Task: estimate the ML-HSE06 result for ZnSnO2 in Cmc21.
Answer: predicted band gap 2.70 eV

Task: estimate the ML-HSE06 result for Sr<sub>4</sub>Y<sub>2</sub>S<sub>9</sub> in P2<sub>1</sub>/c.
Answer: predicted band gap 2.48 eV

Q: What does ML-HSE06 give for CaLaAsS in R3m?
A: The predicted band gap is 1.11 eV.

Q: What does ML-HSE06 give for Rb<sub>2</sub>KSbF<sub>6</sub> in R3?
A: The predicted band gap is 5.82 eV.

Q: What does ML-HSE06 give for FeW<sub>3</sub>(AsO<sub>4</sub>)<sub>6</sub> in P1?
A: The predicted band gap is 1.37 eV.

Q: What does ML-HSE06 give for LaInS3 in R-3?
A: The predicted band gap is 2.84 eV.

Q: What does ML-DD-RSH-CAM with spin-orbit coupling give for AgZn<sub>2</sub>AlTe<sub>4</sub> in I-42m?
A: The predicted band gap is 2.22 eV.

Task: estimate the ML-HSE06 result for Ca<sub>2</sub>SbInTe<sub>5</sub> in Cmc2<sub>1</sub>.
Answer: predicted band gap 1.13 eV

Q: What does ML-HSE06 give for Np<sub>3</sub>SeCl<sub>3</sub> in P2<sub>1</sub>/m?
A: The predicted band gap is 0.00 eV.

Q: What does ML-HSE06 give for ScRh4Zn2Ge in P4/mmm?
A: The predicted band gap is 0.00 eV.

Task: estimate the ML-HSE06 result for LiInAs<sub>2</sub>O<sub>7</sub> in C2.
Answer: predicted band gap 4.79 eV

Task: estimate the ML-HSE06 result for CdLaFeGeO6 in F-43m.
Answer: predicted band gap 3.51 eV